Sr3C2As2 (P21/m) was studied in ML-r²SCAN+rVV10, where its phonon free energy Fph(50 K) equals 49 meV per atom.

Within ML-r2SCAN meta-GGA, MgInLuF6 (P312) is found to have a phonon free energy Fph(50 K) of 44 meV per atom.

ordered Sr0.5Ca1.5Th5N8 (Cc) was studied in ML-r2SCAN meta-GGA, where its phonon free energy Fph(50 K) equals 49 meV per atom.

CrCoGe2O6 (Cmmm) was studied in ML-r²SCAN+U, where its phonon free energy Fph(50 K) equals 75 meV per atom.

Within ML-r2SCAN meta-GGA, Gd4O5 (Iba2) is found to have a phonon free energy Fph(50 K) of 48 meV per atom.

Within ML-r2SCAN meta-GGA, ordered Ba0.75Ca2.25AlO4F (P422) is found to have a phonon free energy Fph(50 K) of 61 meV per atom.

Within ML-r2SCAN meta-GGA, Sr6MgHf(BO3)6 (R-3) is found to have a phonon free energy Fph(50 K) of 88 meV per atom.

Within ML-r²SCAN+rVV10, Ca3MgS4 (P4/mmm) is found to have a phonon free energy Fph(50 K) of 37 meV per atom.

Within ML-r2SCAN meta-GGA, CaHf2MgN4 (Cc) is found to have a phonon free energy Fph(50 K) of 64 meV per atom.

Within ML-r2SCAN meta-GGA, CaPtAsO6 (P312) is found to have a phonon free energy Fph(50 K) of 72 meV per atom.

Within ML-r²SCAN+U, SrGe(BO3)2 (R-3) is found to have a phonon free energy Fph(50 K) of 101 meV per atom.

Within ML-r2SCAN meta-GGA, MnCuPtRh (P-3) is found to have a phonon free energy Fph(50 K) of 29 meV per atom.

Within ML-r2SCAN meta-GGA, Al2WN4 (P63/mmc) is found to have a phonon free energy Fph(50 K) of 90 meV per atom.

LaTiLu (P-62m) was studied in ML-r2SCAN meta-GGA, where its phonon free energy Fph(50 K) equals 18 meV per atom.

Within ML-r2SCAN meta-GGA, PoO2 (polonium(IV) oxide) (Pmn21) is found to have a phonon free energy Fph(50 K) of 53 meV per atom.

Within ML-r²SCAN+rVV10, Ca4BiNSe (Cmcm) is found to have a phonon free energy Fph(50 K) of 34 meV per atom.